Estimated by a model fitted to DFT

## θ-Al2O3, fluorine on the oxygen site paired with a Cl_i interstitial
ML-predicted HSE06 results
remark: shallow levels aren't counted
+2/+1 ionization level above the VBM: 1.72 eV

## 4H-SiC, empty C lattice site in the first coordination shell of interstitial Cu
ML-estimated HSE06 results
remark: shallow levels aren't counted
ε(+3/+2) − E_V: 0.69 eV